# Surrogate-model predictions for known or invented materials (not calculations)

At the ML-r2SCAN+rVV10 level, Ir2LaGe [P63/mmc] shows a predicted energy gap of 0.00 eV.
At the ML-r2SCAN+rVV10 level, cubic Pd (111) on an orthorhombic CaBr2 (100) substrate (remark: this method failed a lab check) shows a work per unit area to separate the interface into two free surfaces of 0.75 J m⁻².
At the ML-HSE06 with spin–orbit coupling level, In0.125Al0.125Ga0.75As0.375Sb0.625/In0.6875Ga0.3125P on InAs0.3125P0.6875(001) (remark: this method failed a lab check) shows a CBO (In0.6875Ga0.3125P relative to In0.125Al0.125Ga0.75As0.375Sb0.625) of -0.19 eV.
According to ML-r2SCAN, Ta3LuN6(10-1) [P21/m] has an ionization energy of 5.32 eV.
According to ML-r2SCAN, IrY2 [P3m1] has a bulk modulus of 69 GPa.
According to ML-r2SCAN+D3, non-crystalline S-Sb-Si (35 at.% Sb and 12 at.% Si, balance S) (remark: a learned potential made the glass) has a ΔE_f of -0.32 eV/atom.
According to ML-PBEsol, HgCa17Ra9O27 [P1] has a bulk modulus of 86 GPa.
According to ML-r2SCAN+rVV10 with HSE06 band edges, the hexagonal MoC (11-20)/cubic BaO (100) interface (remark: this method failed a lab check) has an electron injection barrier of 0.36 eV.
At the ML-r2SCAN with HSE06 band edges level, the ZnS (110)–Pt3Pb interface (remark: this method failed a lab check) shows an electron injection barrier of 1.75 eV.
At the ML-r2SCAN level, Va_C× in InTi3C [Pm-3m] (at the C-rich extreme) shows a defect formation energy of 2.71 eV.
At the ML-r2SCAN+rVV10 level, AgCuKN2 [I-4m2] shows an E_f of 0.16 eV/atom.
At the ML-r2SCAN level, a dilute Co solute in W [Im-3m] shows an impurity solution energy relative to its pure element of 1.19 eV.
At the ML-G0W0 with spin-orbit coupling level, LaSrLiAs2 [P63mc] shows a predicted energy gap of 1.26 eV.
According to ML-r2SCAN, RuPd3Ni4Fe8 [Pmma] has a plasma energy of 4.69 eV.
According to ML-r2SCAN+rVV10, Ru2Rb4OCl10 [I4/mmm] has an E_f of -1.61 eV/atom.
According to ML-r2SCAN+rVV10, a film of AgMg (110) on YTaO4 (−111) (remark: this method failed a lab check) has a reversible work per unit area to separate the interface into two free surfaces of 0.86 J m⁻².